Properties predicted by machine learning for known or invented materials (not calculations).

compound  symmetry  method  unscreened intraband plasma energy [eV]
MgLa₂Ni₂  P4/mbm, no. 127  ML-r2SCAN  3.31